Neural-network predictions for possibly hypothetical materials (not calculations):

ML-PBEsol + spin-orbit coupling run on K2Sr16Co3Mo3P6 [Cmmm] finished: ρ(300 K) = 93 μΩ·cm
ML-DFT (r2SCAN) run on Ti4PtZn3 [Pmma, #51] finished: ρ(300 K) = 68 μΩ·cm
ML-DFT (r2SCAN) run on Ti3NbAl2 [P-3m1, #164] finished: ρ(300 K) = 72 μΩ·cm
ML-DFT-PBEsol run on RuRh3Pt12 [P4/mmm] finished: ρ(300 K) = 18.6 μΩ·cm
ML-DFT (r2SCAN) run on Er2TaZnGe3 [P4/mbm, #127] finished: ρ(300 K) = 68 μΩ·cm
ML-DFT (r2SCAN) run on YOsIr [Imma, #74] finished: ρ(300 K) = 51 μΩ·cm
ML-DFT (r2SCAN) run on TaGe [P2_13, #198] finished: ρ(300 K) = 18.6 μΩ·cm
ML-DFT (r2SCAN) run on Mn6Nb5Rh9 [I-42d, #122] finished: ρ(300 K) = 88 μΩ·cm
ML-DFT (r2SCAN) run on Zr6GeP2 [P-62m] finished: ρ(300 K) = 46.1 μΩ·cm
ML-DFT (r2SCAN) run on ZrNb2Ru3 [P4/mmm, #123] finished: ρ(300 K) = 51 μΩ·cm
ML-DFT-PBEsol run on Zr2C [P-3m1, #164] finished: ρ(300 K) = 30.0 μΩ·cm
ML-DFT (r2SCAN) run on UCrB4 [Pbam, #55] finished: ρ(300 K) = 52 μΩ·cm
ML-DFT (r2SCAN) run on YAg2Si2 [I4/mmm] finished: ρ(300 K) = 12.0 μΩ·cm
ML-DFT (r2SCAN) run on TaNb2Ru5 [Pbam, #55] finished: ρ(300 K) = 42.0 μΩ·cm
ML-DFT (r2SCAN) run on ScTa3 [R3m, #160] finished: ρ(300 K) = 87 μΩ·cm
ML-DFT (r2SCAN) run on Ga3Fe5SiGe [P4/mmm, #123] finished: ρ(300 K) = 31.9 μΩ·cm
ML-PBEsol + spin-orbit coupling run on LaZr3Fe10Ge3 [I4mm] finished: ρ(300 K) = 91 μΩ·cm
ML-DFT (r2SCAN) run on Fe6Ga2C [P4/mmm, #123] finished: ρ(300 K) = 54 μΩ·cm
ML-DFT-PBEsol run on ZrTi2C3 [P-3m1, #164] finished: ρ(300 K) = 12.8 μΩ·cm
ML-PBEsol + spin-orbit coupling run on BaTaAs [P2_13, #198] finished: ρ(300 K) = 96 μΩ·cm
ML-DFT (r2SCAN) run on Hf3Fe7B15Rh14C7 [P3m1] finished: ρ(300 K) = 56 μΩ·cm
ML-DFT (r2SCAN) run on V5ThSi [P4/mmm] finished: ρ(300 K) = 79 μΩ·cm
ML-DFT (r2SCAN) run on B2W2AuSeN2 [Pnma] finished: ρ(300 K) = 23.4 μΩ·cm
ML-DFT (r2SCAN) run on HfIrNi [Cmcm] finished: ρ(300 K) = 21.6 μΩ·cm
ML-DFT (r2SCAN) run on Zn4MoN4 [P-43m] finished: ρ(300 K) = 79 μΩ·cm
ML-DFT (r2SCAN) run on Nd4As3Se [Cmmm, #65] finished: ρ(300 K) = 20.9 μΩ·cm
ML-DFT-PBEsol run on Ni2HfAl [P6_3/mmc, #194] finished: ρ(300 K) = 22.3 μΩ·cm
ML-DFT (r2SCAN) run on TiAlPdRh4O2 [C2, #5] finished: ρ(300 K) = 34.0 μΩ·cm
ML-DFT (r2SCAN) run on Ta4Co7Sn6 [Im-3m] finished: ρ(300 K) = 156 μΩ·cm
ML-DFT (r2SCAN) run on CoRhIr2 [Cm, #8] finished: ρ(300 K) = 16.7 μΩ·cm
ML-DFT (r2SCAN) run on Mn [Im-3m] finished: ρ(300 K) = 19.8 μΩ·cm
ML-DFT (r2SCAN) run on Nb6Ga16Si3C4 [Amm2, #38] finished: ρ(300 K) = 49 μΩ·cm